Q: What does ML-r2SCAN with HSE06's shift give for amorphous Ti$_{0.78}$Sr$_{0.22}$O$_x$ (remark: a learned potential made the glass; this method failed a lab check)?
A: The predicted Tauc gap energy E$_T$ is 4.22 eV.

Task: estimate the ML-r2SCAN+rVV10 result for the InF$_3$(10$\bar{1}$4) (R$\bar{3}$c)/AlGaAs$_2$(112) (P$\bar{4}$m2) [zincblende (110)] interface, fit 2 (remark: this method failed a lab check).
Answer: work of separation 1.42 J/m^2

Q: What does ML-r2SCAN+U give for cubic Sr$_3$Fe$_2$Ti$_3$O$_{12}$ (Ia$\bar{3}$d) (remark: without LO-TO splitting)?
A: The highest-frequency Γ mode without LO–TO splitting is 822 1/cm.

Task: estimate the ML-r2SCAN result for hexagonal Ca$_{15}$Mn$_{12}$Fe$_2$Ir$_4$ (P$\bar{6}$m2).
Answer: G-modulus 22.0 GPa

Task: estimate the ML-r2SCAN+rVV10 with HSE06 band edges result for a Ta(110) (Im$\bar{3}$m)/Cu$_2$SnS$_3$(010) (Cc) Schottky contact (remark: this method failed a lab check).
Answer: Schottky barrier height for electrons -0.13 eV

Task: estimate the ML-r2SCAN+rVV10 result for the (01-12) surface of Ca2MgS3 (P-3m1).
Answer: VBM depth below vacuum 5.18 eV

Q: What does ML-r2SCAN+rVV10 give for Ba6PSe2I3 (C2/m)?
A: The E$_f$ is -1.92 eV per atom.

Task: estimate the ML-r2SCAN result for tetragonal Ba$_6$Ag$_5$Ga (P4mm).
Answer: predicted E$_g$ 0.00 eV

Q: What does ML-r2SCAN give for O dissolved in Ti at 600 K?
A: The Gibbs energy of GB segregation is -0.09 eV.

Q: What does ML-r2SCAN+rVV10 give for amorphous Al28H29N43 at 2.009 g/cm³ (remark: a learned potential made the glass)?
A: The formation energy per atom (E$_{form}$) is -1.02 eV per atom.

Task: estimate the ML-r2SCAN+rVV10 result for Co(0001) on Ti-ended Ti5Si3(10−11) (Mn5Si3 structure) (remark: this method failed a lab check).
Answer: work of separation 3.94 J/m^2

Q: What does ML-r2SCAN+rVV10 with HSE06 band edges give for TiTe$_2$/ML SnS (remark: this method failed a lab check)?
A: The Schottky barrier height for electrons is 1.72 eV.

Q: What does ML-r2SCAN+rVV10 give for ThBr3Cl (C2/m)?
A: The hole eff. mass is 1.66 m_e.

Q: What does ML-r2SCAN give for tetragonal Zr$_5$Se$_4$ (I4/m)?
A: The α$_V$/3 at room temperature is 10.4 10⁻⁶/K.

Q: What does ML-r2SCAN give for Ta in Rh at 700 K?
A: The Gibbs energy of GB segregation is -0.18 eV.

Task: estimate the ML-r2SCAN result for orthorhombic BaTe$_2$O$_5$(SO$_3$)$_2$ (Cmc2$_1$).
Answer: optical dielectric constant 3.32

Q: What does ML-r2SCAN give for the Mn$_3$Ta–ZrO$_2$ interface, with 7 O/nm² at the interface (remark: a learned potential made the glass)?
A: The work of separation with slabs frozen at the interface geometry is 2.89 J/m^2.

Q: What does ML-r2SCAN+U give for CrGeO6Ti (P4_2nm, #102)?
A: The hole eff. mass is 2.31 m_e.

Q: What does ML-r2SCAN give for Na dissolved in Au at 550 K?
A: The Gibbs energy of GB segregation is -0.24 eV.

Task: estimate the ML-HSE06 with spin–orbit coupling result for Ge$_{0.96875}$Si$_{0.03125}$/Si$_{0.8125}$Ge$_{0.09375}$Sn$_{0.09375}$, strained to Si$_{0.21875}$Ge$_{0.78125}$ (001) (remark: this method failed a lab check).
Answer: electron barrier from Si$_{0.03125}$Ge$_{0.96875}$ into Si$_{0.8125}$Ge$_{0.09375}$Sn$_{0.09375}$ -0.45 eV

Task: estimate the ML-r2SCAN result for orthorhombic Ti$_3$ZnAl$_2$ (Cmmm).
Answer: G-modulus 74 GPa

Task: estimate the ML-r2SCAN+rVV10 with HSE06 band edges result for an Ag(111) (Fm$\bar{3}$m)/Bi$_2$MoO$_6$(110) (Pca2$_1$) Schottky contact (remark: this method failed a lab check).
Answer: Schottky barrier height for electrons 0.26 eV

Task: estimate the ML-r2SCAN with HSE06's shift result for amorphous Se$_{0.39}$Si$_{0.33}$S$_{0.28}$ (remark: a learned potential made the glass; this method failed a lab check).
Answer: predicted Tauc gap energy E$_T$ 2.80 eV

Q: What does ML-r2SCAN give for an isolated Ni impurity in face-centered cubic gold?
A: The solution energy E$_{sol}$ (elemental solute reference) is 0.54 eV.

Task: estimate the ML-HSE06 result for the (11-20) surface of SrCu4Se3 (R-3) (from the bulk band edges).
Answer: VBM depth below vacuum 4.63 eV

Q: What does ML-r2SCAN give for the (331) surface of cubic Co$_7$Pd (Fm$\bar{3}$m)?
A: The surface energy γ is 2.35 J/m^2.

Q: What does ML-r2SCAN with HSE06 band edges give for a Rh$_{\mathrm{Ba}}$ center in orthorhombic BaRh$_6$Ge$_2$S$_8$ (Pbcm) (remark: further charges may be stable)?
A: The E(0/-) - E$_{VBM}$ is 0.53 eV.

Q: What does ML-r2SCAN give for hexagonal CsMgP (P6$_3$/mmc) (at 300 K)?
A: The phonon thermal conductivity of the isotopically pure crystal is 3.7 W/(m K).

Task: estimate the ML-r2SCAN result for orthorhombic ScAl$_3$N$_4$ (Pmn2$_1$) (temperature: 300).
Answer: Tr(κ$_L$)/3 of the isotopically pure material at room temperature (BTE, r2SCAN functional) 67 W/(m K)

Q: What does ML-r2SCAN give for the (100) surface of V2MoSi (P42/mmc)?
A: The surface energy γ is 2.82 J/m^2.

Task: estimate the ML-r2SCAN with HSE06's shift result for amorphous Ge25Si23La52 (remark: a learned potential made the glass; this method failed a lab check).
Answer: predicted Tauc gap energy E$_T$ 2.08 eV

Task: estimate the ML-r2SCAN+rVV10 result for Cs3Cu2O4 (Cmcm).
Answer: K$_0$ 32.7 GPa